Neural-network predictions for real and hypothetical materials

We ran ML-DFT-r2SCAN on TaTi6VIn2Ir2 (I4/mmm) and found that its ε_2 at 5 eV excluding the intraband (Drude) term is 11.
We ran ML-DFT-r2SCAN on Ba8InGa14Sb4Rh2 (I-4m2) and found that its plasma frequency along the direction where it is highest is 2.1 eV.